Neural-network predictions

With ML-HSE06, we obtain for rhombohedral Pb3CdSe4 (space group R-3m, #166) an estimated bandgap energy of 0.68 eV.
With ML-r2SCAN, we obtain for orthorhombic BaAgO2 (space group Cmcm, #63) a plasma frequency of 2.53 eV.
Calculations on monoclinic Ca2PbCl6 (space group P21/c, #14) with ML-r²SCAN+rVV10 yield a shear modulus of 12.0 GPa.
With ML-r2SCAN, we obtain for tetragonal In3Au4Zn (space group I4/mmm, #139) an E_f of -0.14 eV atom⁻¹.
Calculations on the TiRe–GaN(000-1) interface with ML-r²SCAN with HSE06 band edges (remark: this method failed a lab check) yield a Φ_Bn of 0.89 eV.
With ML-r²SCAN+rVV10, we obtain for TiN(001) on ZrO2(111) (baddeleyite structure) (remark: this method failed a lab check) a work of separation of 1.09 J/m^2.
Calculations on the cubic NaCl(110)/tetragonal ZrSiO4(110) heterointerface with ML-r²SCAN+rVV10 with HSE06 band edges yield a valence band lineup (NaCl measured from ZrSiO4) of 0.47 eV.
With ML-r²SCAN with HSE06 band edges, we obtain for the LaS–BeTe(001) interface (remark: this method failed a lab check) a Φ_Bn of 1.73 eV.
With ML-r²SCAN, quasi-harmonic to first order, we obtain for trigonal SrMgInSbPt2 (space group P312, #149) a mean linear thermal expansion coefficient at room temperature from r2SCAN of 13.1 ×10⁻⁶ K⁻¹.
With ML-r²SCAN+rVV10, we obtain for Hf-Sr-Al-O-N glass (cation ratio Hf:Sr:Al = 52:34:14, N/(N+O) = 0.5) (remark: a learned potential made the glass) a mass per unit volume of 6.96 g/cm3.
Calculations on monoclinic YAsO3 (space group P21/c, #14) with ML-HSE06 yield an estimated bandgap energy of 4.81 eV.
Calculations on Mg0.52Si0.32Ta0.16Ox glass with ML-r2SCAN (remark: a learned potential made the glass) yield a formation energy of -2.94 eV atom⁻¹.